## Mn₄NbTi₅ (P4/mmm), (112) facet
ML-r2SCAN results
E_surf: 2.0 J/m²

## amorphous 73.6ZnO·14.9In₂O₃·11.5SnO₂
ML-r2SCAN results
remark: a learned potential made the glass
total dielectric constant (electronic + ionic): 14

## PbMo₆Lu₂Se₄S₂₁ (C2)
ML-r²SCAN+rVV10 and HSE06 results
total (electronic + ionic) dielectric constant: 11

## MnLa₄Se₇ (Cm), (101̄) facet, from the bulk band edges
ML-r²SCAN+rVV10 results
ionization potential: 5.1 eV

## CuPd(110) on MgGa2O4(001) (spinel structure)
ML-r²SCAN+rVV10 results
remark: this method failed a lab check
work of separation: 1.1 J/m²

## amorphous 51.1TiO₂·35.2HfO₂·13.6Ta₂O₅
ML-r2SCAN results
remark: a learned potential made the glass
total dielectric constant (electronic + ionic): 23

## BL Nb₂Te₆I
ML-r²SCAN+rVV10 results
remark: this method failed a lab check
work of separation: 0.31 J/m²

## Na2Sc2ThTe6 (C2/m)
ML-r²SCAN+rVV10 results
estimated E_gap: 1.2 eV